Every entry in this file is a machine-learned estimate of what the listed functional would return, not a calculated or measured result. Some random noise has been added.

Property: film-substrate work of separation (including relaxation, with the impurity remaining on the surface where it is more stable); system: the interface between Ag(111) and YB6(111) containing 11.5 atoms of P per square nanometre (remark: this method has passed no lab check, and failed one on pairs that react); estimated r2SCAN+rVV10 value: 1.1 J m⁻².
Method: estimated r2SCAN+rVV10; property: relaxed work of separation (impurity left on the energetically preferred surface); structure: an overlayer of Pt(111) on SrF2(110) with 5.7 atoms/nm² of F at the buried interface (remark: this method failed a lab check: a work of adhesion's change between two substrates); value: 0.9 J m⁻².
For a system consisting of the Pt3Sn(111)/quartz-structured SiO2(0001) boundary decorated with an amount of F equivalent to 0.58 ML (remark: this method failed a lab check: a work of adhesion's change between two substrates), the estimated r2SCAN+rVV10 separation energy per unit area (after relaxation, impurity kept on the side that minimizes the energy) is 0.31 J m⁻².
Estimated association energy (positive = bound) for neutral defects for the vacancy–Ag complex (V_Ge–Ag_i) in zinc-blende SiGe (ordered alloy) (estimated HSE06): about 3.0 eV.
With estimated HSE06, the E_bind for neutral pair from neutral constituents (positive means attraction) for Ag_Ga-W_i in monoclinic Ga2O3 is about 5.82 eV.
The estimated HSE06 number for the E_bind (neutral pair from neutral constituents, isolated defects minus complex) of the silver–vacancy complex (Ag_Zn–V_O) in InGaZnO4 (P2/m, ordered arrangement of the alloy atoms) is about 2.8 eV.
If estimated HSE06 is used for a fluorine interstitial defect complexed with a vanadium interstitial defect in zinc-blende GeSi (F-43m, #216, ordered alloy structure), the resulting association energy (neutral pair from neutral constituents, positive means attraction) is 0.8 eV.
Result for the Ag_{i}–Hf_{i} center in α-SnO (P4/nmm), estimated HSE06 level, binding energy (positive if they attract) (between neutral defects): 0.7 eV.
Estimated r2SCAN+rVV10 puts the interfacial work of separation (both surfaces relaxed, impurity retained by the one that binds it more strongly) for an interface holding Cl impurities at 9.9e14 cm⁻² between Sn(100) and ZnWO4(010) (remark: this method failed a lab check: a work of adhesion's change between two substrates) at 0.7 J m⁻².
For a complex of Cl on a lattice site and Pt on a lattice site in diamond cubic Si, we find the estimated HSE06 binding energy (> 0 is attractive) for neutral pair from neutral constituents to be 2.1 eV.
In estimated HSE06, the binding energy (positive if they attract) (between neutral defects) associated with the Mo-Br pair (Mo(Si)–Br(Si)) in diamond cubic Si (Fd-3m) is about 1.85 eV.
For the Ga(010)/BeO(11-20) interface with S at a coverage of 1.75 ML (remark: this method failed a lab check: a work of adhesion's change between two substrates), the relaxed work of adhesion expected from estimated r2SCAN+rVV10 is 0.34 J m⁻².
We report the estimated HSE06 complex binding energy (neutral defects, positive if bound) for interstitial Cr next to interstitial vanadium in rutile GeO2 (P42/mnm) as 0.9 eV.
Within the estimated r2SCAN approximation, the interface segregation energy for substitutional As on the Ge site at the plane of contact between ZrRu and Ge(110) (remark: an idealized interface) takes the value about -1.5 eV.
The binding energy Eb (neutral defects, energy released on pairing) that estimated HSE06 assigns to the complex formed by scandium in an interstitial position and gold in an interstitial position in tetragonal germanium dioxide is 1.3 eV.
With the estimated r2SCAN functional, the relaxed work of separation for the Re(0001)/Mo2N(001) junction incorporating Ti at a dose of 5.5e14 cm^-2 (remark: not checked against measurements) works out to about 2.91 J m⁻².
